Machine-learning estimates for materials that may not exist (not calculations)

Crystal  Symmetry  Theory  Mean atomic volume [Å³ per atom]
MgBe₂Ti₄Mn₆  P3m1  ML-DFT (r2SCAN)  13.9